At the ML-r²SCAN+rVV10 level, Hf4CdGa10Ge in #99 shows a G of 71 GPa.

According to ML-DFT (r2SCAN), ScFe2N3 in #216 has a G of 48 GPa.

According to ML-DFT (r2SCAN), NdIrPt2 in #166 has a G of 81 GPa.

At the ML-DFT (r2SCAN) level, Dy3BeScS7 in C2/m shows a G of 39 GPa.

According to ML-r²SCAN+U, α-Mg4B2S6O25 has a G of 47 GPa.

At the ML-DFT (r2SCAN) level, Cs5ThTc6AgSe3S13 in P-1 shows a G of 13 GPa.

According to ML-DFT (r2SCAN), Hf4NiRh in F-43m has a G of 40 GPa.

According to ML-r²SCAN+rVV10, C4H6CdClTc2O4As in P-1 has a G of 9 GPa.

According to ML-DFT (r2SCAN), ZrBZn2 in F-43m has a G of 58 GPa.

At the ML-DFT (r2SCAN) level, HfNb2Ni2CuInSn2 in #156 shows a G of 79 GPa.

According to ML-DFT (PBEsol), ZnGa2SiN4 in #82 has a G of 113 GPa.

According to ML-DFT (r2SCAN), Mg3RhPt2In3 in P-62m has a G of 35 GPa.

At the ML-DFT (r2SCAN) level, Mn4V11Pd3Pt3 in #139 shows a G of 75 GPa.

According to ML-r²SCAN+U, Ni3Ti2Se3O16 in #60 has a G of 56 GPa.

At the ML-DFT (r2SCAN) level, Y2Ni2B2C in #12 shows a G of 67 GPa.

At the ML-r²SCAN+rVV10 level, LiCa3Hf3PaSe12 in #62 shows a G of 26 GPa.

At the ML-DFT (r2SCAN) level, Ba3Cu4Al4 in P6/mmm shows a G of 21 GPa.

According to ML-DFT (r2SCAN), Mo3Zn2N in #213 has a G of 115 GPa.

According to ML-DFT (r2SCAN), Ni2GaS3 in #62 has a G of 34 GPa.

According to ML-DFT (r2SCAN), Ti3Hg2 in P4/m has a G of 44 GPa.

According to ML-r²SCAN+U, NiGe2HfO7 in #1 has a G of 70 GPa.

At the ML-DFT (r2SCAN) level, Zr2Hf2Rh3 in #18 shows a G of 41 GPa.

At the ML-DFT (r2SCAN) level, Y2Zn3 in #63 shows a G of 36 GPa.

At the ML-DFT (r2SCAN) level, Y3TaRh4 in #123 shows a G of 38 GPa.